Approximate values from a learned model for known or invented materials (not first-principles results)

Formula; Symmetry; Method; Predicted band gap [eV]
Tc3SnCu3CaO12; R-3, rhombohedral; ML-HSE06; 1.85